Estimates, from a fitted model

ML-estimated volume per atom [Å³/atom]:
LaNiB5O10 (P21/c, No. 14) | 9.1
K3InS3 (P213, No. 198) | 30
EuCr4ClO8 | 11.9
SrCu2P2H2O9 | 10.9
RbH2SeNO3 | 14.5
LiCaNbO4 | 12.4
Cs7K3TlTe6 | 48
ZrH5Br3O5 | 15.2
SrNiSn | 25
SiCH2Br3 | 22
NbCd2 | 19.2
Fe2GeO5 | 11.1
KNaMgF4 | 13.6
CaCuSn | 22
Ca4MnP4 | 22
MgGeAs2 | 24